Machine-learning estimates, not calculations

ML-predicted HSE06 hybrid DFT predicts that Cl on C's site next to S on C's site in 4H-SiC [P63mc] (remark: shallow levels aren't counted) has a transition level below conduction band (0/-1) of 0.12 eV.
ML-predicted HSE06 hybrid DFT predicts that a P dopant on a Hf site neighboring an interstitial N atom (P(Hf)–Nᵢ) in monoclinic HfO₂ has a binding energy (positive if they attract) (Fermi level at the conduction band's bottom) of -0.49 eV.